Formula & Space group & Case & Functional & VBM depth below vacuum [eV] \\
\hline
Ca2SnO4 & Fd-3m & (100) surface & ML-r2SCAN meta-GGA & 5.83 \\
SrPb₂O₃(001) slab & #62 & - & ML-r2SCAN meta-GGA & 4.59 \\
SnSiSe₄(100) slab & #82 & - & ML-r2SCAN meta-GGA & 5.95 \\
AlS(201̄) slab & #12 & - & ML-r2SCAN+rVV10 & 6.02 \\
RbGdMgSe₃(130) slab & #63 & - & ML-r2SCAN+rVV10 & 4.96 \\
MoS₃(102̄) slab & #2 & - & ML-r2SCAN+rVV10 & 5.21 \\
Ba₃As₂O₈(011̄5) slab & #166 & - & ML-r2SCAN meta-GGA & 6.36 \\
Li₃Sc₂VO₆(111) slab & #2 & - & ML-r2SCAN meta-GGA & 2.63 \\
Ra₂SnO₄(001) slab & #139 & - & ML-r2SCAN+rVV10 & 3.66 \\
NaFeTi₂O₆(100) slab & #26 & - & ML-r2SCAN+rVV10 & 5.47 \\
Ba₂Zr₃O₈(100) slab & #12 & - & ML-r2SCAN meta-GGA & 3.29 \\
AlSeBr(112̄0) slab & #160 & - & ML-r2SCAN+rVV10 & 6.57 \\
Mg₂PtTi₂S₈(100) slab & #12 & - & ML-r2SCAN meta-GGA & 6.26 \\
Sr6La2Al3IrO15 & Cmc21 & (210) surface & ML-r2SCAN meta-GGA & 3.11 \\
P₂N₆H₁₀S(001) slab & #14 & - & ML-r2SCAN meta-GGA & 5.64 \\
LuAu₂ScS₄(110) slab & #26 & - & ML-r2SCAN+rVV10 & 6.03 \\
NaPSe2 & P21/c & (010) surface & ML-r2SCAN+rVV10 & 5.16 \\
Ba₉Si₃N₁₀(0001) slab & #176 & - & ML-r2SCAN meta-GGA & 1.79 \\
InSbO₄(111̄) slab & #13 & - & ML-r2SCAN meta-GGA & 7.38 \\
TiO₂(0001) slab & #164 & - & ML-r2SCAN meta-GGA & 8.94 \\
LaNbPt2Sn2 & Pna21 & (100) surface & ML-r2SCAN+rVV10 & 3.61 \\
SrNi₃O₄(110) slab & #123 & - & ML-r2SCAN+U & 4.02 \\
Ra2EuSbO6 & Fm-3m & (111) surface & ML-r2SCAN meta-GGA & 3.38 \\
CdGa₄SnSi₃O₁₅(001) slab & #11 & - & ML-r2SCAN meta-GGA & 7.73 \\